Please note that all values here are machine-learned estimates of the indicated method's results, not actual calculations or measurements. Some random noise has been added.

The table lists the surrogate r2SCAN interface segregation energy (referenced to the dopant inside the semiconductor, negative if the best interface site attracts it) for a substitutional In atom at the buried interface of amorphous Dy2O3-covered SiGe(001) (remark: an idealized interface; a learned potential made the glass) as 0.0 eV.
Within the surrogate r2SCAN approximation, the segregation energy per atom (most stable interface position minus a position inside the semiconductor) for interstitial Zn at the interface between TaN (rock salt) and SiGe(110) (remark: an idealized interface) takes the value -2.6 eV.
For the segregation energy (energy change on moving the dopant from inside the semiconductor to its most stable interface site) for the S interstitial placed at the GdSi-on-Ge(110) interface (remark: an idealized interface), the surrogate r2SCAN value is -2.5 eV.
With surrogate r2SCAN+rVV10, the relaxed separation work for the Pd(111)/ZrO2(111) (baddeleyite structure) interface with 0.87 ML of B (remark: this method failed a lab check: a work of adhesion's change between two substrates) is 1.58 J/m².
The surrogate HSE06 number for the pair binding energy of the Ag-on-Si substitution adjacent to the Si vacancy in SiGe (F-43m) (remark: all defects neutral) is 1.58 eV.
